{"formula": "tetragonal Ag1 B3 P2 Te2", "sg": "P-4m2", "xc": "ML-r²SCAN+rVV10", "vibrational free energy (600 K) [meV/atom]": -72}
{"formula": "orthorhombic B2 S5 Tl2", "sg": "Cmcm", "xc": "ML-r²SCAN", "vibrational free energy (600 K) [meV/atom]": -132}
{"formula": "orthorhombic Cr2 O8 Sn1 Te1", "sg": "Cmmm", "xc": "ML-r²SCAN+U", "vibrational free energy (600 K) [meV/atom]": -13}
{"formula": "trigonal Ba1 Fe1 H8 Zn2", "sg": "P-3m1", "xc": "ML-r²SCAN", "vibrational free energy (600 K) [meV/atom]": 60}
{"formula": "triclinic Be1 F6 Li1", "sg": "P-1", "xc": "ML-r²SCAN", "vibrational free energy (600 K) [meV/atom]": -68}
{"formula": "rhombohedral Ba1 Cs4 F12 Ni3", "sg": "R-3m", "xc": "ML-r²SCAN+U", "vibrational free energy (600 K) [meV/atom]": -143}
{"formula": "RuSO4", "sg": "Cmcm", "xc": "ML-r²SCAN", "vibrational free energy (600 K) [meV/atom]": 3}
{"formula": "hexagonal Al9 Co40 Ga3 V6", "sg": "P63/mmc", "xc": "ML-r²SCAN", "vibrational free energy (600 K) [meV/atom]": -108}
{"formula": "tetragonal Al1 Ga1 Li6 Mg6 P8", "sg": "P-42m", "xc": "ML-r²SCAN+rVV10", "vibrational free energy (600 K) [meV/atom]": -80}
{"formula": "Rb2SrPuO6", "sg": "Fm-3m", "xc": "ML-r²SCAN", "vibrational free energy (600 K) [meV/atom]": -120}
{"formula": "triclinic As2 Cu1 Ni5 O11", "sg": "P-1", "xc": "ML-r²SCAN+U", "vibrational free energy (600 K) [meV/atom]": -33}
{"formula": "SbOBr3", "sg": "C2/m", "xc": "ML-r²SCAN+rVV10", "vibrational free energy (600 K) [meV/atom]": -191}